However they are worded, all statements below give machine-learned estimates of the named method's results, not calculations or measurements. Some random noise has been added.

For the Zn_Si substitutional defect at the interface between VIr and Si(100) (remark: an idealized interface), the estimated r2SCAN meta-GGA segregation energy (best interface site versus semiconductor bulk, negative values favour pile-up) is -1.8 eV.
The predicted best-site segregation energy (interface minus semiconductor interior) for carbon occupying one Ge site at the interface between VGe2 and Ge(110) (remark: an idealized interface), using estimated r2SCAN meta-GGA, is -0.4 eV.
The table lists the estimated r2SCAN meta-GGA interfacial segregation energy for an interstitial tungsten atom at the W/Si(110) interface (remark: an idealized interface) as -2.0 eV.
Here the interfacial dopant segregation energy for magnesium at a site normally held by Si at an interface site in the a-HfTiO4/Si(100) stack (remark: an idealized interface; a learned potential made the glass) is given by estimated r2SCAN meta-GGA as -1.91 eV.
If you need the dopant segregation energy for an interstitial copper atom at the junction of Sb and Si(110) (remark: an idealized interface), estimated r2SCAN meta-GGA gives -1.0 eV.
The estimated r2SCAN meta-GGA number for the segregation energy per dopant atom of substitutional selenium on the Si site at the NiSi/SiGe(110) interface (remark: an idealized interface) is -1.7 eV.
Using estimated r2SCAN meta-GGA, we find that the segregation energy per atom (most stable interface position minus a position inside the semiconductor) for arsenic substituting for Si at the junction of Re and SiGe(110) (remark: an idealized interface) is -0.2 eV.
For an interface between ZrSi (FeB type) and Ge(111) containing one sodium atom in an interstitial position (remark: an idealized interface), we find the estimated r2SCAN meta-GGA segregation energy per dopant atom to be about -1.5 eV.
Using estimated r2SCAN meta-GGA, we find that the interface segregation energy (referenced to the dopant inside the semiconductor, negative if the best interface site attracts it) for a single carbon interstitial located at the Si(100)/a-Ta0.7Ga0.3O2.2 boundary (remark: an idealized interface; a learned potential made the glass) is about -3.3 eV.
Going by estimated r2SCAN meta-GGA, the dopant segregation energy for an extra hafnium atom between lattice sites at the plane of contact between ScCu and Ge(110) (remark: an idealized interface) should be -2.9 eV.
For a system consisting of interstitial niobium at an interface site in the YGa2/Si(111) stack (remark: an idealized interface), the estimated r2SCAN meta-GGA interfacial segregation energy (energy at the preferred interface site, taking the semiconductor interior as zero) is about -0.9 eV.
At the estimated r2SCAN meta-GGA level, the interfacial segregation energy for one silver atom in an interstitial position at the interface between BaGe6 and Si(110) (remark: an idealized interface) is -2.55 eV.
When the HfGe2/Si(110) interface with the zirconium interstitial (remark: an idealized interface) is treated with estimated r2SCAN meta-GGA, the segregation energy (dopant energy at the best interface site minus that inside the semiconductor) is -1.81 eV.
